Calculated results with some random noise added

When the F_O substitutional defect as a nearest neighbour of one Y atom in place of a host Sn atom in alpha-SnO is calculated with approximate HSE06 (remark: F_O–Y_Sn(+2) has rearranged away from the named sites), the binding energy associated with F_O(+1) + Y_Sn(+1) → F_O–Y_Sn(+2) is 0.1 eV. When Ti on Si's site next to interstitial H in β-Si3N4 is calculated with approximate HSE06 (remark: some electrons of Ti_Si–H_i(-3) may be the host's own), the energy lowering upon pairing, Ti_Si(-2) + H_i(-1) → Ti_Si–H_i(-3) is -0.05 eV. When the Nb_Zr-Y_Zr pair in monoclinic ZrO2 is calculated with approximate HSE06, the binding energy associated with Nb_Zr(+1) + Y_Zr(0) → Nb_Zr–Y_Zr(+1) is -0.14 eV. When a nearest-neighbor pair of a vacancy on the Ga site and substitutional Se on the As sublattice in zinc-blende GaAs is calculated with approximate HSE06 (remark: v_Ga can rearrange into a lower defect), the binding energy with pair and constituents neutral is 2.05 eV.